Calculated results with some random noise added

Calculations on W(Hf)–Mg(Hf) in monoclinic hafnium oxide (space group P2_1/c) with approximate DFT-HSE06 yield a binding energy (energy released on pairing) for (Mg(Hf)–W(Hf))^-3 formed from Mg(Hf)^-2 + W(Hf)^-1 of 0.21 eV.
With approximate DFT-HSE06, we obtain for N(Si)–Bi(Si) in Si (silicon) a binding energy (energy released on pairing) for Fermi level at the valence band maximum of 0.09 eV.
With approximate DFT-HSE06, we obtain for F on O's site next to N on O's site in monoclinic ZrO2 (space group P21/c) a binding energy (energy released on pairing) for (F(O)–N(O))^+3 formed from F(O)^+1 + N(O)^+2 of -0.3 eV.
Calculations on Na(i)–Sn(Si) in α-quartz silica with approximate DFT-HSE06 yield a binding energy (energy released on pairing) for (Sn(Si)–Na(i))^+1 formed from Sn(Si)^0 + Na(i)^+1 of 0.15 eV.
With approximate DFT-HSE06, we obtain for Al on Si's site next to Ge on Si's site in 4H-SiC (space group P63mc) a binding energy (energy released on pairing) for Fermi level in the middle of the gap of 0.27 eV.
Calculations on V(N)–Be(Al) in AlN (aluminum nitride) with approximate DFT-HSE06 yield a binding energy (energy released on pairing) for neutral pair from neutral constituents of 5.13 eV.
With approximate DFT-HSE06, we obtain for La(Al)–F(O) in corundum (alumina) (remark: the host may rearrange around F_O–La_Al(+3)) a binding energy (energy released on pairing) for (F(O)–La(Al))^+3 formed from F(O)^+1 + La(Al)^+2 of -0.38 eV.